1. Ca2LaTi3AlO11 in R-3m: ML-r2SCAN, quasi-harmonic to first order mean linear thermal expansion at 300 K by r2SCAN 10.6 10⁻⁶/K
2. rhombohedral SrFe4V2O12 in #148: ML-r2SCAN, quasi-harmonic to first order mean linear thermal expansion at 300 K by r2SCAN 9.1 10⁻⁶/K
3. orthorhombic Sc2NiCu in #38: ML-r2SCAN meta-GGA mean linear thermal expansion at 300 K 12.4 ppm/K
4. orthorhombic Os3IrO8 in #71: ML-r2SCAN meta-GGA mean linear thermal expansion at 300 K 3.4 ppm/K
5. orthorhombic BaAl in #72: ML-r2SCAN, quasi-harmonic to first order mean linear thermal expansion at 300 K by r2SCAN 16.6 10⁻⁶/K
6. Sm2WO6 in P2/c: ML-r2SCAN, quasi-harmonic to first order mean linear thermal expansion at 300 K by r2SCAN 7.6 10⁻⁶/K
7. orthorhombic HoNiSi3 in #65: ML-r2SCAN meta-GGA mean linear thermal expansion at 300 K 9.1 ppm/K
8. orthorhombic SrGa3Si3 in #59: ML-r2SCAN meta-GGA mean linear thermal expansion at 300 K 13.1 ppm/K
9. tetragonal LaSn2Ge in #123: ML-r2SCAN, quasi-harmonic to first order mean linear thermal expansion at 300 K by r2SCAN 19.4 10⁻⁶/K
10. CrPt2 in I4/mmm: ML-r2SCAN meta-GGA mean linear thermal expansion at 300 K 9.9 ppm/K
11. orthorhombic Co7Al2 in #63: ML-r2SCAN, quasi-harmonic to first order mean linear thermal expansion at 300 K by r2SCAN 11.8 10⁻⁶/K
12. monoclinic ZnGe14Si17 in #6: ML-r2SCAN, quasi-harmonic to first order mean linear thermal expansion at 300 K by r2SCAN 5.0 10⁻⁶/K
13. cubic AsTe in #216: ML-r2SCAN, quasi-harmonic to first order mean linear thermal expansion at 300 K by r2SCAN 13.8 10⁻⁶/K
14. Ta6PbO16 in P-31m: ML-r2SCAN, quasi-harmonic to first order mean linear thermal expansion at 300 K by r2SCAN 4.7 10⁻⁶/K
15. La3Al3Ni in Pmm2: ML-r2SCAN meta-GGA mean linear thermal expansion at 300 K 12.0 ppm/K
16. orthorhombic ScSbO4 in #65: ML-r2SCAN meta-GGA mean linear thermal expansion at 300 K 4.0 ppm/K